Surrogate-model predictions for materials that may not exist (not first-principles results):

compound	symmetry	functional	result
TiWO4	P-421m	ML-r2SCANh	high-frequency dielectric constant ε∞ 8.5
NaSrSb	Pnma	ML-r²SCAN	electronic part of the relative permittivity at the r²SCAN level 7.79
stannite copper cobalt tin sulfide	-	ML-r²SCAN	high-frequency dielectric constant ε∞ 10.7
K4(S2)(CO3)	P-6m2	ML-HSE06, on the structure from r2SCAN+U	high-frequency dielectric constant ε∞ 2.53
PrSc3S6	P21/m	ML-HSE	high-frequency dielectric constant ε∞ 6.91
BaZrSiO5	C2/m	ML-HSE	high-frequency dielectric constant ε∞ 3.35
BiAgP2Se6	R-3	ML-HSE06, on the structure from r2SCAN+rVV10	optical dielectric constant ε∞ calculated with HSE06 8.3
CaAgP	P63/mmc	ML-r²SCAN	electronic part of the relative permittivity at the r²SCAN level 11.9
Zn3Be2O5	Pmmm	ML-HSE	high-frequency dielectric constant ε∞ 3.48
AlSbSe4	P-42c	ML-r2SCAN and r2SCAN+rVV10	high-frequency dielectric constant ε∞ 6.61
FeAsO3	Pnma	ML-HSE	high-frequency dielectric constant ε∞ 5.94
Nd2Mo4WO12	P-1	ML-HSE	high-frequency dielectric constant ε∞ 5.43
strontium hexagallate (SrGa12O19)	P63mc	ML-r²SCAN	high-frequency dielectric constant ε∞ 3.86
LaYO2Te	P3m1	ML-r²SCAN	electronic part of the relative permittivity at the r²SCAN level 6.05
LiSb2(PO4)3	P21/c	ML-HSE	high-frequency dielectric constant ε∞ 3.00
AgInBr4	P212121	ML-r2SCAN and r2SCAN+rVV10	high-frequency dielectric constant ε∞ 3.71
CuUO4	Cmmm	ML-r²SCAN	high-frequency dielectric constant ε∞ 5.91
Cs2HPO4·2H2O	P21/c	ML-r²SCAN	electronic part of the relative permittivity at the r²SCAN level 2.37
GdRuSbO6	P42nm	ML-r2SCAN and HSE06	high-frequency dielectric constant ε∞ 4.85
Ac3Al3Ga2Ge11O34	Pc	ML-r²SCAN	electronic part of the relative permittivity at the r²SCAN level 3.24
SrMn(VO4)2	C2/m	ML-r2SCAN+U and HSE06	high-frequency dielectric constant ε∞ 4.15
TlMgBr3	Imma	ML-HSE	high-frequency dielectric constant ε∞ 4.03
CsBa2Au2F11	Cm	ML-r2SCAN+U and HSE06	high-frequency dielectric constant ε∞ 2.36
Be2GeTe4	I-4	ML-r2SCAN and r2SCAN+rVV10	high-frequency dielectric constant ε∞ 9.8
HfTa7O20	P1	ML-r²SCAN	high-frequency dielectric constant ε∞ 5.56
NaRu2S4Br	C2/m	ML-HSE	high-frequency dielectric constant ε∞ 9.4
MgAl2Se4	C2/m	ML-r2SCAN and r2SCAN+rVV10	high-frequency dielectric constant ε∞ 5.53
GaFeCo2Cu2O8	F222	ML-r2SCAN+U and HSE06	high-frequency dielectric constant ε∞ 5.17
Na2Ni7O14	P-1	ML-r²SCAN	electronic part of the relative permittivity at the r²SCAN level 7.13
Cs3Li2ScCl2F6	P-3m1	ML-r²SCAN	high-frequency dielectric constant ε∞ 2.40
Mg3Zn2CdS6	P-1	ML-r2SCAN and r2SCAN+rVV10	high-frequency dielectric constant ε∞ 4.53
Ba3As2S7	C2/c	ML-r²SCAN	electronic part of the relative permittivity at the r²SCAN level 4.90